Approximate values from a learned model for materials that may not exist (not simulated directly).

1. largely disordered AlBa/a-ZrO2 gate stack: ML-r2SCAN (remark: a learned potential made the glass; this method failed a lab check) WF_eff 3.52 eV
2. crystalline AuTc/a-HfO2 gate stack, with 4.5 interfacial O atoms per nm²: ML-r2SCAN (remark: a learned potential made the glass; this method failed a lab check) WF_eff 5.23 eV
3. crystalline Zr3TiC4/a-ZrO2 gate stack, with 7 interfacial O atoms per nm²: ML-r2SCAN (remark: a learned potential made the glass; this method failed a lab check) WF_eff 3.80 eV
4. Ta3V/a-ZrO2 gate stack, with 2 interfacial O atoms per nm²: ML-r2SCAN (remark: a learned potential made the glass; this method failed a lab check) WF_eff 3.88 eV
5. largely disordered MgTi on amorphous HfO2: ML-r2SCAN (remark: a learned potential made the glass; this method failed a lab check) WF_eff 3.47 eV
6. largely disordered BiRu on amorphous ZrO2 with 2 O/nm² between them: ML-r2SCAN (remark: a learned potential made the glass; this method failed a lab check) WF_eff 4.63 eV
7. Pt3W on amorphous SiO2: ML-r2SCAN (remark: a learned potential made the glass; this method failed a lab check) WF_eff 4.86 eV
8. crystalline Tc3Zr on amorphous ZrO2: ML-r2SCAN (remark: a learned potential made the glass; this method failed a lab check) WF_eff 3.91 eV